compound & symmetry & system & functional & remark & result \\
\hline
InSbTeSe2 & R3m, No. 160 & - & ML-r²SCAN & - & ΔH_f -0.40 eV atom⁻¹ \\
Bi(0001) on a ZrO2(210) (polar orthorhombic hafnia type) substrate & - & - & ML-r²SCAN+rVV10 with HSE06 band edges & - & barrier height Φ_Bn 2.22 eV \\
amorphous Se82Si10P8 & - & - & ML-r²SCAN with HSE06's shift & a learned potential made the glass; this method failed a lab check & estimated Tauc optical gap 1.60 eV \\
Cu3Au(111) on a fluorite-type CoSi2(111) substrate & - & - & ML-r²SCAN+rVV10 & this method failed a lab check & work of interfacial separation per unit area 3.00 J m⁻² \\
amorphous SiO2-Al2O3-Li2O-B2O3 (molar ratio 72.6:13.4:9.6:4.5) & - & - & ML-r²SCAN+rVV10 & a learned potential made the glass & elastic modulus 69 GPa \\
BaZn3Al2(010) surface & Cmcm, No. 63 & - & ML-BEEF-vdW, on RPBE's structures & - & energy of adsorption E_ad of hydrogen at the BEEF-vdW level -0.13 eV \\
ZrTi8PdN7 & I-4, No. 82 & - & ML-r²SCAN & - & unscreened plasma frequency 2.59 eV \\
Fe3Al2CO2 & P-3m1 & (10-11) surface & ML-BEEF-vdW, on RPBE's structures & - & energy of adsorption E_ad of chlorine at the BEEF-vdW level -1.59 eV \\
junction between BaZrxTi1−xO3 (x = 0.5) and KTaO3 on a (001) Sr0.5Ca0.5ZrO3 substrate & - & - & an ML model of a dielectric-dependent hybrid + SOC & this method failed a lab check & conduction band discontinuity ΔE_c (positive if higher in KTaO3) -0.41 eV \\
TlBi15O8F32 & P1, No. 1 & - & ML-r²SCAN+rVV10 & - & electron effective mass m* 3.0 m_0 \\
Ni2GeSi3 & P-4m2, No. 115 & - & ML-r²SCAN & without LO-TO splitting & highest Γ-point phonon frequency 372 cm⁻¹ \\
amorphous N27Si73 (mass density 2.074 g cm⁻³) & - & - & ML-r²SCAN+rVV10 & a learned potential made the glass & formation energy per atom (E_form) -0.20 eV atom⁻¹ \\
TiCoMo4 & I-42m, No. 121 & - & ML-r²SCAN & - & ΔH_f -0.01 eV atom⁻¹ \\
Ti4Cu3 & Cmcm, No. 63 & - & ML-r²SCAN & - & estimated bandgap 0.00 eV \\
SrMgCr(PO4)2 & P-1, No. 2 & - & ML-r²SCAN+U & without LO-TO splitting & highest Γ-point phonon frequency 1147 cm⁻¹ \\
ScOCl(001) surface & P21/c, No. 14 & - & ML-r²SCAN & - & ionisation energy 8.26 eV \\